Predictions of a model fitted to DFT for possibly hypothetical materials (not calculations)

Pd (111)–zinc blende-structured SiC (110) interface by ML-r²SCAN+rVV10 (remark: this method failed a lab check) => interfacial cleavage energy 3.75 J/m²